{"compound": "PbSe", "space_group": "Fm-3m", "system": "neutral V_Pb, μ_Pb at the Pb-rich limit", "method": "ML-r2SCAN+rVV10", "energy of formation [eV]": 1.89}
{"compound": "Zn5Y4Ba", "space_group": "P4/mmm", "system": "neutral V_Y, μ_Y at the Y-rich limit", "method": "ML-r²SCAN", "energy of formation [eV]": 2.00}
{"compound": "Mn2NdBaO5", "space_group": "P4/mmm", "system": "neutral V_O, μ_O at the O-rich limit", "method": "ML-r2SCAN+U", "energy of formation [eV]": 4.13}
{"compound": "Lu6Ge4O17", "space_group": "P2/c", "system": "neutral Ge vacancy, Ge-rich", "method": "ML-r²SCAN", "energy of formation [eV]": 9.29}
{"compound": "Gd2Si2O7", "space_group": "C2/m", "system": "neutral V_O, μ_O at the O-rich limit", "method": "ML-r²SCAN", "energy of formation [eV]": 5.99}
{"compound": "Y2Bi3Te", "space_group": "P4mm", "system": "neutral Te vacancy, Te-rich", "method": "ML-r²SCAN", "energy of formation [eV]": 2.69}
{"compound": "Zr3MgN", "space_group": "R-3c", "system": "neutral N vacancy, N-rich", "method": "ML-r²SCAN", "energy of formation [eV]": 4.53}
{"compound": "Al3ScN4", "space_group": "Pm", "system": "neutral V_N, μ_N at the N-rich limit", "method": "ML-r²SCAN", "energy of formation [eV]": 5.02}
{"compound": "Y2ZnSi2Sn2Pt7", "space_group": "I4/mmm", "system": "neutral V_Si, μ_Si at the Si-rich limit", "method": "ML-r²SCAN", "energy of formation [eV]": 1.90}
{"compound": "Zr2AlScN2", "space_group": "P63/mmc", "system": "neutral V_N, μ_N at the N-rich limit", "method": "ML-r²SCAN", "energy of formation [eV]": 4.62}
{"compound": "Rh12Tm2As7", "space_group": "P-6", "system": "neutral V_Rh, μ_Rh at the Rh-rich limit", "method": "ML-r²SCAN", "energy of formation [eV]": 0.41}
{"compound": "GaBa2Te4", "space_group": "I-43m", "system": "neutral V_Ba, μ_Ba at the Ba-rich limit", "method": "ML-r²SCAN", "energy of formation [eV]": 5.74}
{"compound": "InCd3Ba2", "space_group": "Cm", "system": "neutral V_Cd, μ_Cd at the Cd-rich limit", "method": "ML-r²SCAN", "energy of formation [eV]": 0.80}
{"compound": "AlCsAs2Se5", "space_group": "P1", "system": "neutral V_Se, μ_Se at the Se-rich limit", "method": "ML-r²SCAN", "energy of formation [eV]": 1.12}
{"compound": "InBiSe3", "space_group": "P21/m", "system": "neutral V_Se, μ_Se at the Se-rich limit", "method": "ML-r2SCAN+rVV10", "energy of formation [eV]": 1.71}
{"compound": "Ga10Ti3", "space_group": "P63/mmc", "system": "neutral V_Ti, μ_Ti at the Ti-rich limit", "method": "ML-r²SCAN", "energy of formation [eV]": 1.80}
{"compound": "V2Cu2O7", "space_group": "C2/c", "system": "neutral Vac_O, μ_O at the O-rich limit", "method": "ML-r²SCAN", "energy of formation [eV]": 2.63}
{"compound": "Sc2SeS3O3", "space_group": "C2/c", "system": "neutral V_Se, μ_Se at the Se-rich limit", "method": "ML-r²SCAN", "energy of formation [eV]": 0.81}
{"compound": "Y2CSb", "space_group": "P63/mmc", "system": "neutral V_Sb, μ_Sb at the Sb-rich limit", "method": "ML-r²SCAN", "energy of formation [eV]": 1.81}
{"compound": "ThRu3B2", "space_group": "P6/mmm", "system": "neutral Ru vacancy, Ru-rich", "method": "ML-r²SCAN", "energy of formation [eV]": 2.13}
{"compound": "Sn9Os3Nd2Ca", "space_group": "Fmm2", "system": "neutral V_Nd, μ_Nd at the Nd-rich limit", "method": "ML-r²SCAN", "energy of formation [eV]": 3.83}
{"compound": "PaMnBaF", "space_group": "P4/nmm", "system": "neutral V_Pa, μ_Pa at the Pa-rich limit", "method": "ML-r²SCAN", "energy of formation [eV]": 1.65}
{"compound": "Ce3InS6", "space_group": "P21212", "system": "neutral S vacancy, S-rich", "method": "ML-r2SCAN+rVV10", "energy of formation [eV]": 2.46}
{"compound": "Cs10LiCu4Nb4SbS20", "space_group": "C2", "system": "neutral Cu vacancy, Cu-rich", "method": "ML-r²SCAN", "energy of formation [eV]": 1.60}